{"compound": "CrCo₂Pd₃", "space_group": "P4/mmm", "system": "neutral Cr vacancy defect (Vac(Cr)), Cr-rich", "method": "ML-r2SCAN", "defect formation enthalpy ΔH_f [eV]": 1.28}
{"compound": "AuMg on amorphous HfO2", "method": "ML-r2SCAN", "remark": "a learned potential made the glass", "unrelaxed W_sep [J/m2]": 2.03}
{"compound": "Al0.9375Ga0.0625Sb/In0.625Ga0.375As on GaSb(001)", "method": "ML-HSE06 + SOC", "remark": "this method failed a lab check", "band offset VBM(Al₀.₉₃₇₅Ga₀.₀₆₂₅Sb) − VBM(In₀.₆₂₅Ga₀.₃₇₅As) [eV]": 0.08}
{"compound": "amorphous Al49Mg25Ta17Se9 oxide", "method": "an ML model of a learned potential", "density [g/cc]": 4.27}